Surrogate-model predictions

When copper migration by the interstitial mechanism in HfO2 in Pca21 (polar orthorhombic, charge 0) is calculated with surrogate HSE06, the energy barrier for diffusion (excluding formation) is 1.21 eV.